Surrogate-model predictions

At the estimated HSE06 level, a complex of interstitial N and Mg on the Hf site in monoclinic HfZrO4 in Pc (an ordered alloy) (remark: shallow levels aren't counted) shows a (+1/+2) charge transition level above the VBM of 1.15 eV.
According to surrogate HSE06, a complex of a Hf monovacancy and Fe on the Hf site in orthorhombic HfO2 in Pca2_1 (remark: shallow levels aren't counted) has a (−1/0) charge transition level above the VBM of 1.39 eV.
At the ML-HSE06 level, a complex of interstitial O and Lu on the Si site in 4H-SiC in P6_3mc (remark: shallow levels aren't counted) shows a (−3/−1) charge transition level above the VBM of 2.93 eV.
At the ML-HSE06 level, a complex of interstitial H and interstitial Cu in zincblende InP (remark: shallow levels aren't counted) shows a (0/+2) charge transition level above the VBM of 0.8 eV.
According to ML-estimated HSE06, Mg on C's site next to W on C's site in C in Fd-3m (remark: shallow levels aren't counted) has a (−1/0) charge transition level above the VBM of 4.49 eV.
According to estimated HSE06, a complex of interstitial Cr and P on the O site in θ-Al2O3 in C2/m (remark: shallow levels aren't counted) has a (+1/+2) charge transition level above the VBM of 2.22 eV.
According to surrogate HSE06, a complex of a N monovacancy and Y on the Ga site in wurtzite GaN (remark: shallow levels aren't counted) has a (−1/0) charge transition level above the VBM of 3.1 eV.
According to surrogate HSE06, a complex of interstitial Co and substitutional P in diamond cubic Si in Fd-3m (remark: shallow levels aren't counted) has a (0/+1) charge transition level above the VBM of 0.85 eV.
At the ML-estimated HSE06 level, a complex of F on the S site and C on the S site in 2H-WS2 (remark: shallow levels aren't counted) shows a (−1/0) charge transition level above the VBM of 0.55 eV.
According to surrogate HSE06, a complex of a N monovacancy and Re on the B site in c-BN (remark: shallow levels aren't counted) has a (+1/+2) charge transition level above the VBM of 1.93 eV.
According to ML-predicted HSE06, a complex of Li on the Al site and Fe on the Al site in wurtzite AlN (remark: shallow levels aren't counted) has a (−2/−1) charge transition level above the VBM of 1.94 eV.
At the surrogate HSE06 level, a complex of an O monovacancy and As on the O site in bixbyite In2O3 (remark: shallow levels aren't counted) shows a (+3/+5) charge transition level above the VBM of 0.95 eV.
At the estimated HSE06 level, a complex of Mn on the La site and C on the La site in hexagonal La2O3 (remark: shallow levels aren't counted) shows a (+3/+4) charge transition level above the VBM of 0.27 eV.
At the ML-estimated HSE06 level, a complex of interstitial Cl and Y on the Zr site in monoclinic ZrO2 (remark: shallow levels aren't counted) shows a (0/+1) charge transition level above the VBM of 0.77 eV.
At the ML-HSE06 level, a complex of interstitial Li and interstitial Cu in alpha-quartz SiO2 in P3_221 (remark: shallow levels aren't counted) shows a (−2/0) charge transition level above the VBM of 7.76 eV.
According to ML-estimated HSE06, Mg on Be's site next to interstitial K in wurtzite BeO in P63mc (remark: shallow levels aren't counted) has a (−1/+1) charge transition level above the VBM of 7.76 eV.